At the ML-r2SCAN+U level, a neutral missing N atom (v(N)) in Ti3Cu2La2SrAc2N15 [Pma2, No. 28] (N-rich) shows a formation energy E_f of -0.5 eV.